| formula | space group | system | functional | remark | result |
|---|---|---|---|---|---|
| SiAs2Se4 | No. 8 | - | ML-r2SCAN, quasi-harmonic to first order | - | average linear CTE at 300 K (r2SCAN) 17.1 ×10⁻⁶ K⁻¹ |
| NbSe2Br2 | C2/m | - | ML-HSE06 hybrid DFT | - | ε_inf 5.83 |
| cubic GaN (111)A on top of cubic PrN (100) | - | - | ML-r2SCAN+rVV10 | this method failed a lab check | work of separation W_sep 2.33 J/m2 |
| Ag0.5K0.5TaO3/BaTiO3 heterostructure on a (001) NdGaO3 substrate | - | - | an ML model of a dielectric-dependent hybrid with spin–orbit coupling | this method failed a lab check | barrier height for electrons going from K0.5Ag0.5TaO3 to BaTiO3 -0.23 eV |
| cubic AlP (100) covered by orthorhombic SrHfO3 (010) | - | - | ML-r2SCAN+rVV10 with HSE06 band edges | - | barrier height for holes going from SrHfO3 to AlP -2.33 eV |
| Nb2O5 (110) with a NiAl (110) overlayer | - | - | ML-r2SCAN+rVV10 | this method failed a lab check | work of separation W_sep 1.03 J/m2 |
| SrYMgTaO6 | No. 1 | - | ML-r2SCAN meta-GGA | - | static relative permittivity 20.4 |
| Ca7Al4Sn4GeAs8 | No. 140 | (310) facet | ML-RPBE | - | NH2 adsorption energy (RPBE) -0.61 eV |
| glassy Ge0.08Si0.03As0.17Te0.72 | - | - | ML-r2SCAN+D3 | a learned potential made the glass | estimated energy gap excluding band tails 0.98 eV |
| RbCaScCl6 | No. 163 | - | ML-r2SCAN meta-GGA | - | formation energy from the elements -2.56 eV per atom |
| zinc in tungsten at 700 K | - | - | ML-r2SCAN meta-GGA | - | ΔG_seg (bulk → GB) -0.90 eV |
| C8H16HgN6S2 | No. 15 | (11-1) facet | ML-r2SCAN meta-GGA | - | surface energy per unit area 0.08 J/m2 |
| iridium(IV) selenide | No. 164 | - | ML-PBEsol with spin–orbit coupling | - | electron-phonon resistivity at 300 K 62 micro-ohm cm |
| Sr3TaReF16 | No. 63 | - | ML-r2SCAN+rVV10 | - | electron effective mass 25.0 mₑ |
| glassy Y0.48Ta0.26La0.26O1.76 | - | - | ML-r2SCAN+rVV10 | a learned potential made the glass | volumetric mass density 6.42 g/cc |
| Ca0.5Sr0.5SnO3/Ba0.5Sr0.5Hf0.25Ti0.75O3 heterostructure on a (001) SrTiO3 substrate | - | - | an ML model of a dielectric-dependent hybrid with spin–orbit coupling | this method failed a lab check | barrier height for electrons going from Sr0.5Ca0.5SnO3 to Ba0.5Sr0.5Hf0.25Ti0.75O3 -0.59 eV |
| monoclinic Ni3Sn4 (001) on a cubic SrS (100) substrate | - | - | ML-r2SCAN+rVV10 with HSE06 band edges | this method failed a lab check | Φ_Bn 1.14 eV |
| RbTlSe2 | No. 140 | (213) facet, from the bulk band edges | ML-HSE06 hybrid DFT | - | ionisation energy 5.35 eV |
| hexagonal ScB2 (10-11) on a perovskite GdGaO3 (100) substrate | - | - | ML-r2SCAN+rVV10 with HSE06 band edges | this method failed a lab check; 4f levels left out | Φ_Bn 1.67 eV |
| hafnium aluminum silicon oxide glass (Al/(Hf+Al+Si) = 0.21, Si/(Hf+Al+Si) = 0.2) | - | - | ML-r2SCAN meta-GGA | a learned potential made the glass | low-frequency dielectric constant 13.0 |
| Ra2GdSbO6 | Fm-3m | - | ML-r2SCAN meta-GGA | - | formation energy from the elements -2.84 eV per atom |
| LaHfPt | P4/nmm | - | ML-r2SCAN meta-GGA | - | compression modulus 93 GPa |
| Be4GeP11 | No. 12 | - | ML-HSE06 hybrid DFT | - | estimated band gap E_g 0.00 eV |
| CdBr(OH) bilayer | - | - | ML-r2SCAN+rVV10 | this method failed a lab check | ideal work of separation 0.279 J/m2 |
| ordered Sr0.25Ca0.75Te | No. 221 | V_Te^{0}, Te-rich | ML-r2SCAN+rVV10 | - | formation energy E_f 4.61 eV |
| Sc5SiSe5 | No. 8 | - | ML-r2SCAN meta-GGA | - | formation energy from the elements -1.73 eV per atom |
| Dy6Zn2Cd6Cu6Pt3 | No. 139 | - | ML-r2SCAN meta-GGA | - | compression modulus 93 GPa |
| NaAg3ZrSe4 | No. 8 | - | ML-r2SCAN+rVV10 | - | electron effective mass 0.55 mₑ |
| HfSn/InGaP2 (110) | - | - | ML-r2SCAN meta-GGA | - | areal energy density of the interface 0.09 J/m2 |
| Be3In2Se6 | No. 146 | H_i, in the growth that favours it most | ML-r2SCAN+rVV10 with HSE06 band edges | further charges may be stable | E_form (E_F at midgap) 1.58 eV |
| TiSi2 (001) [Fddd] on a h-YInO3 (10-10) substrate | - | - | ML-r2SCAN+rVV10 with HSE06 band edges | this method failed a lab check | Φ_Bn 0.21 eV |
| KTaO3/PbSn0.5Ti0.5O3 on LaScO3(001) | - | - | an ML model of a dielectric-dependent hybrid with spin–orbit coupling | this method failed a lab check | barrier height for holes going from KTaO3 to PbSn0.5Ti0.5O3 -0.75 eV |